A machine-learned model estimated all of the following values to approximate the stated functional; they are not calculations or measurements. Some random noise has been added.

When the H_i defect attached to the S2V cluster in diamond-cubic Ge is treated with ML-predicted HSE06 hybrid DFT, the interstitial trapping energy (energy before capture minus energy after, neutral charge states throughout) is 1.89 eV.
The binding energy (positive if they attract) (between neutral defects) for a pair made of an interstitial Zn atom and Ru incorporated on the Ge sublattice in zinc-blende GeSi (F-43m, long-range-ordered alloy), according to ML-predicted HSE06 hybrid DFT, is 2.5 eV.
This section concerns a vacant site bordered by three S and one As in substitutional positions in diamond cubic Si (Fd-3m), whose total binding energy (fully separated minus clustered, neutral charge states throughout) in ML-predicted HSE06 hybrid DFT is 10.2 eV.
Here the total vacancy-dopant binding energy for the vacancy-centred SbIn2V cluster in diamond cubic Si (Fd-3m) (remark: all defects neutral) is given by ML-predicted HSE06 hybrid DFT as 5.3 eV.
In the case of Ag_{i}–Sc_{i} in zinc blende SiGe (chemically ordered alloy), the binding energy (positive if they attract) (between neutral defects) from ML-predicted HSE06 hybrid DFT is 1.08 eV.
The table lists the ML-predicted HSE06 hybrid DFT binding energy (positive if they attract) (between neutral defects) for a complex of a substitutional O impurity and a substitutional Zn impurity (O_Si–Zn_Si) in diamond cubic Si (Fd-3m, cubic) as about 2.1 eV.
